Learned estimates of DFT results for materials that may not exist (not simulated directly):

crystal & symmetry & theory & stiffness coefficient c44 [GPa] \\
\hline
Ag1 Ge1 Sm1 & P6_3/mmc, hexagonal & ML-r2SCAN & 49 \\
CuNiSn2 & P-3m1 & ML-r2SCAN & 58 \\
As20 Ca3 In4 Sc9 W4 & P-6m2, hexagonal & ML-r2SCAN & 32 \\
Ge1 O4 Zn1 & I4_1md, tetragonal & ML-r2SCAN & 91 \\
CaSnTeO6 & P-31c & ML-r2SCAN & 47 \\
Au1 Ca3 Ga6 Ge4 Zr2 & P3m1, trigonal & ML-r2SCAN & 42 \\
Ag2 Cl4 H16 N2 P6 & P2_1/c, monoclinic & ML-r²SCAN+rVV10 & 7 \\
SrAu6O8 & Fm-3m & ML-r2SCAN & 26 \\
Ga2 Ge4 Lu5 Nb6 & P-62m, hexagonal & ML-r2SCAN & 81 \\
Al13 Fe3 Ge2 Pt3 & Fm-3m, cubic & ML-r2SCAN & 64 \\
Cu1 Ge4 In2 & Immm, orthorhombic & ML-r2SCAN & 22 \\
Au1 In3 Sr2 & Cm, monoclinic & ML-r2SCAN & 29 \\
Mo3 Ni4 Si4 & Immm, orthorhombic & ML-r2SCAN & 119 \\
KRh2Zn2 & I4/mmm & ML-r2SCAN & 21 \\
Cu6 Fe1 Mg2 Pd6 Ti1 & R-3m, rhombohedral & ML-r2SCAN & 46 \\
Rb2Ga2GeS6 & Fdd2 & ML-r2SCAN & 7 \\
Bi2 Ge3 Se6 & R3m, rhombohedral & ML-r²SCAN+rVV10 & 16 \\
ScZr2Ga6 & P6/mmm & ML-r2SCAN & 76 \\
As1 Ca1 Na3 Ti1 & I4_1/acd, tetragonal & ML-r2SCAN & 8 \\
As4 Mg3 Zr1 & P-1, triclinic & ML-r²SCAN+rVV10 & 37 \\
Co1 Zn6 & Fm-3m, cubic & ML-r2SCAN & 59 \\
LaSc2Rh2 & P4/mbm & ML-r2SCAN & 20 \\
ZrCo6Pt2 & C2/m & ML-r2SCAN & 102 \\
Cd1 O12 S3 Ti1 & P2/m, monoclinic & ML-r2SCAN & 33 \\
Ag6 Mn1 Ti1 & P4/mmm, tetragonal & ML-r2SCAN & 57 \\
AlSeBr7 & Pc & ML-r²SCAN+rVV10 & 5 \\
Co2 Pt1 Ti1 & P4/mmm, tetragonal & ML-r2SCAN & 152 \\
Ge3 Ir2 Ru3 & Cmcm, orthorhombic & ML-r2SCAN & 95 \\
Cr2 O9 Sb1 Sr3 & P-3m1, trigonal & ML-r²SCAN+U & 111 \\
TiRh2Zn & Fm-3m & ML-r2SCAN & 110 \\
Ni2 O7 P2 & C2/c, monoclinic & ML-r2SCAN & 70 \\
Al1 Ge2 Zr6 & P-62m, hexagonal & ML-r2SCAN & 82 \\